Estimates, from a fitted model

For each compound: ML-estimated bandgap [electron volts]; ML-estimated bulk modulus [GPa]
Ta2SnS6 | 1.0, 46
HgBr0.01I0.99 | 2.3, 15
TlLaS2 | 2.5, 40
SrTi2PdRu2O11 | 0.66, 140
KYSnS4 | 2.5, 28
ZnHg0.1C1.9O6 | 4.6, 27
cubic Y0.12Nd1.88O3 (Ia-3) | 4.9, 130
Bi(LaO2)3 | 3.2, 100
TaCu2.95Au0.05S4 | 2.8, 45
CeY3S5.4Te0.6 | 1.7, 70
ScTeRh | 0.73, 120
monoclinic LaCuCd0.5Mg0.5Se3 (P2_1/m) | 1.7, 55
triclinic Zr0.95Hf0.05K4S4 (P-1) | 3.1, 21
MnGe0.05Sn0.95Cu2S4 | 1.6, 69
triclinic Ta2Cu3S8 (P-1) | 1.4, 31
Cm In3AsO3 | 1.2, 90
CaH16TlY3Zr | 2.4, 56
Cu0.05Ag0.95CN | 4.0, 27
K2Ga3TlSe6 | 2.1, 23
NaAlSi3W2Se12 | 1.6, 32
orthorhombic SrAg2SnS4 (I222) | 1.6, 40
Cu2Se3O8 | 2.9, 33
LaBiO3 | 2.7, 74
NaMg2P3O10 | 7.9, 80